Compound; Space group; Functional; Result
ZrMgN2; R-3m; ML-r²SCAN; clamped-ion dielectric permittivity ε(∞) 7.61
Hg4BeMgS6; P21; ML-HSE; clamped-ion dielectric permittivity ε(∞) 6.33
Al4LiRb11F24; R-3; ML-r²SCAN; clamped-ion dielectric permittivity ε(∞) 2.00
CdMg3S4; P-43m; ML-r²SCAN; r2SCAN electronic dielectric constant 4.14
BaC2O4; C2/c; ML-HSE; clamped-ion dielectric permittivity ε(∞) 2.46
Sm2O5C; Cmcm; ML-HSE; clamped-ion dielectric permittivity ε(∞) 3.38
TiSrCu2Te4; Pmn21; ML-HSEsol; clamped-ion dielectric permittivity ε(∞) 8.5
Fe8Al4Sr3Ba15O36; P21; ML-HSE; clamped-ion dielectric permittivity ε(∞) 3.61
La2CuTiO6; C2/c; ML-r2SCAN and HSE06; clamped-ion dielectric permittivity ε(∞) 4.95
ZrRaC3O8; C2/m; ML-r²SCAN; clamped-ion dielectric permittivity ε(∞) 2.96
Al2ZnTe4; P-42m; ML-r2SCAN and r2SCAN+rVV10; clamped-ion dielectric permittivity ε(∞) 7.41
Ca2HoB2O6Cl; P21/m; ML-HSE; clamped-ion dielectric permittivity ε(∞) 2.93